Estimated by a model fitted to DFT

According to ML-HSE06, Be on Al's site next to Mg on Al's site in α-Al2O3 [R-3c] has a binding energy (positive if they attract) (Be_Al(+1) + Mg_Al(-1) → Be_Al–Mg_Al(0)) of 0.75 eV.
According to estimated HSE06, the (Sn_Hf + B_Hf) complex in baddeleyite-type hafnium(IV) oxide has a binding energy (positive if they attract) (Fermi level at the conduction band's bottom) of -0.15 eV.
At the ML-predicted HSE06 level, the (H_i + C_i) complex in wurtzite aluminium nitride shows a binding energy (positive if they attract) (between neutral defects) of 3.06 eV.
According to surrogate HSE06, the (Fe_i + F_O) complex in hexagonal lanthanum sesquioxide [P-3m1] (remark: shallow levels aren't counted) has a transition level above valence band (+4/+3) of 1.48 eV.
At the estimated HSE06 level, the (H_i + Se_O) complex in monoclinic zirconium(IV) oxide [P21/c] shows a binding energy (positive if they attract) (Se_O(+2) + H_i(+1) → Se_O–H_i(+3)) of -0.04 eV.
According to surrogate HSE06, the (Cl_i + V_As) complex in cubic boron monoarsenide [F-43m] has a binding energy (positive if they attract) (Fermi level at mid-gap) of 3.67 eV.
According to ML-HSE06, the (Mg_Ga + Br_O) complex in β-gallium sesquioxide has a binding energy (positive if they attract) (Br_O(+1) + Mg_Ga(-1) → Br_O–Mg_Ga(0)) of 0.61 eV.
At the ML-estimated HSE06 level, the (Ge_Si + Cd_Si) complex in quartz (silicon(IV) oxide) [P3221] shows a binding energy (positive if they attract) (Fermi level at mid-gap) of 0.02 eV.
At the estimated HSE06 level, Al on Ge's site next to Te on Ge's site in diamond-cubic Ge [Fd-3m] shows a binding energy (positive if they attract) (Al_Ge(-1) + Te_Ge(+2) → Al_Ge–Te_Ge(+1)) of 0.84 eV.
At the ML-estimated HSE06 level, the (S_Se + Hf_W) complex in 2H-tungsten(IV) selenide (remark: shallow levels aren't counted) shows a transition level above valence band (0/-1) of 0.21 eV.
According to surrogate HSE06, Te on O's site next to Zn on Zr's site in ZrSiO4 [I41/amd] (remark: shallow levels aren't counted) has a transition level below conduction band (+2/0) of 4.91 eV.
At the estimated HSE06 level, interstitial Cl next to interstitial Mn in wurtzite ZnO [P63mc] (remark: shallow levels aren't counted) shows a transition level above valence band (+2/+1) of 1.61 eV.
At the ML-predicted HSE06 level, Sb on C's site next to Y on Si's site in 3C-SiC [F-43m] shows a binding energy (positive if they attract) (Sb_C(+1) + Y_Si(0) → Sb_C–Y_Si(+1)) of 0.61 eV.
At the surrogate HSE06 level, interstitial Cr next to interstitial Si in diamond cubic Si [Fd-3m] (remark: shallow levels aren't counted) shows a transition level above valence band (+1/0) of 0.42 eV.
At the ML-estimated HSE06 level, the (Se_O + Na_In) complex in bixbyite diindium trioxide (remark: shallow levels aren't counted) shows a transition level below conduction band (0/-2) of 0.3 eV.
At the ML-r²SCAN level, diffusion of the Cl_Si-V_Si complex in orthorhombic nickel monosilicide shows a migration barrier of 1.53 eV.
According to ML-predicted HSE06, C on O's site next to a vacancy of O in MgO [Fm-3m] (remark: shallow levels aren't counted) has a transition level above valence band (0/-1) of 4.25 eV.
At the ML-predicted HSE06 level, the (W_Ga + Ge_Ga) complex in zincblende gallium(III) antimonide [F-43m] (remark: shallow levels aren't counted) shows a transition level below conduction band (+2/+1) of 0.43 eV.
At the ML-HSE06 level, the (N_O + C_Hf) complex in HfZrO4 (hafnium zirconate) [Pc] (alloy with ordered site occupancy) (remark: shallow levels aren't counted) shows a transition level above valence band (-1/-3) of 4.62 eV.
At the ML-predicted HSE06 level, the (Mn_Ga + Ge_Ga) complex in wurtzite gallium mononitride [P63mc] (remark: shallow levels aren't counted) shows a transition level above valence band (+2/+1) of 0.41 eV.
At the estimated HSE06 level, Sr on Mo's site next to interstitial vanadium (V, which isn't a vacancy) in 2H-MoS2 [P63/mmc] shows a binding energy (positive if they attract) (Sr_Mo(-1) + vanadium_i(+2) → Sr_Mo–vanadium_i(+1)) of 1.43 eV.
According to ML-predicted HSE06, the (C_N + Ag_B) complex in h-boron nitride [P63/mmc] (remark: shallow levels aren't counted) has a transition level above valence band (+2/0) of 1.02 eV.
At the ML-predicted HSE06 level, vanadium at an interstitial site complexed with a substitutional La impurity at the Be site in wurtzite beryllium monoxide [P63mc] shows a binding energy (positive if they attract) (La_Be(+1) + vanadium_i(+3) → La_Be–vanadium_i(+4)) of -1.54 eV.
According to estimated HSE06, Ba on Ti's site next to Y on Ti's site in anatase TiO2 [I41/amd] (remark: shallow levels aren't counted) has a transition level above valence band (0/-1) of 1.04 eV.